crystal & symmetry & method & elastic modulus c$_{33}$ [GPa] \\
\hline
tetragonal Y$_{5}$Sc$_{5}$In$_{5}$Ge$_{2}$Au$_{3}$ & No. 99 & ML-r2SCAN meta-GGA & 113 \\
IrPtSi2 & Pmc21 & ML-r2SCAN meta-GGA & 363 \\
YMgIr4Al2 & P4/mmm & ML-r2SCAN meta-GGA & 299 \\
tetragonal Mn$_{7}$Cu$_{2}$NiW$_{2}$ & No. 119 & ML-r2SCAN meta-GGA & 207 \\
monoclinic GaScTe$_{3}$ & No. 11 & ML-r²SCAN+rVV10 & 42 \\
tetragonal Na$_{2}$TiSiS$_{5}$ & No. 129 & ML-r2SCAN meta-GGA & 50 \\
SrMn2O8 & Fddd & ML-r²SCAN+U & 53 \\
monoclinic C$_{3}$H$_{4}$BrCdSi$_{3}$S & No. 14 & ML-r²SCAN+rVV10 & 34 \\